Surrogate-model predictions

## monoclinic HfO2 (P2_1/c, No. 14), lutetium dopant on a hafnium site paired with a tin dopant on a hafnium site
estimated HSE06 results
remark: shallow levels aren't counted
donor ionization energy (0/+1): 5.45 eV